Machine-learning estimates, not calculations

* R-3m Ba2NF(10-14) on C2/c CaGa4O7(110): ML-r2SCAN+rVV10 work of separation 1.6 J/m²